Estimated by a model fitted to DFT

monoclinic TaAs2(20-1) grown on orthorhombic MgGeN2(100) by ML-predicted r2SCAN+rVV10 (remark: this method failed a lab check: work of separation) -> work of separation 1.5 J/m²
B2 TbMg(110) grown on tetragonal ZrSiSe(001) by ML-predicted r2SCAN+rVV10 -> work of separation 1.6 J/m²
Pm-3m Ba3SnO(100) on I4/mcm Mo2B(101) by ML-predicted r2SCAN+rVV10 -> work of separation 2 J/m²
cubic CaTe(100) grown on cubic PbSe(111) by ML-predicted r2SCAN+rVV10 -> work of separation 0.3 J/m²
rock-salt PaAs(100) grown on trigonal CaMg2Bi2(0001) by ML-predicted r2SCAN+rVV10 (remark: this method failed a lab check: work of separation) -> work of separation 1.1 J/m²
Fm-3m LuS(100) on P6/mmm SrPd5(0001) by ML-predicted r2SCAN+rVV10 -> work of separation 3.1 J/m²
orthorhombic Ir2Si(001) grown on cubic AlP(110) by ML-predicted r2SCAN+rVV10 (remark: this method failed a lab check: work of separation) -> work of separation 2.7 J/m²
P-6m2 TaN(11-20) on Pnma Co2Si(100) by ML-predicted r2SCAN+rVV10 -> work of separation 4.2 J/m²
cubic ScSb(100) grown on orthorhombic Cs2Se3(010) by ML-predicted r2SCAN+rVV10 (remark: this method failed a lab check: work of separation) -> work of separation 0.3 J/m²
P63/mmc Os(10-10) on I-42m V3S(110) by ML-predicted r2SCAN+rVV10 -> work of separation 5.2 J/m²
Pm-3m YbIn(111) on P63mc GaN(10-10) by ML-predicted r2SCAN+rVV10 (remark: this method failed a lab check: work of separation) -> work of separation 1.7 J/m²
antiperovskite Ti3InN(100) grown on orthorhombic PbZrO3(001) by ML-predicted r2SCAN+rVV10 (remark: this method failed a lab check: work of separation) -> work of separation 3.1 J/m²
CdSb-type ZnAs(010) grown on rhombohedral Ba3As2O8(01-12) by ML-predicted r2SCAN+rVV10 -> work of separation 0.7 J/m²
tetragonal NbPd3(112) grown on cubic AlP(110) by ML-predicted r2SCAN+rVV10 (remark: this method failed a lab check: work of separation) -> work of separation 2.4 J/m²
tetragonal ZrS(001) grown on tetragonal MnAl(001) by ML-predicted r2SCAN+rVV10 -> work of separation 1.6 J/m²
P-3m1 Ag2F(01-11) on Fm-3m NaBr(100) by ML-predicted r2SCAN+rVV10 (remark: this method failed a lab check: work of separation) -> work of separation 0.5 J/m²